Learned estimates of DFT results for materials that may not exist (not calculations)

ML-HSE06+D3 run on Ga2GeO5 in P21/m finished: theoretical density = 5.41 g/cm3
ML-r²SCAN+U+rVV10 run on As2 Ca1 Cu1 O7 Tl1 in P2, monoclinic finished: theoretical density = 5.20 g/cm3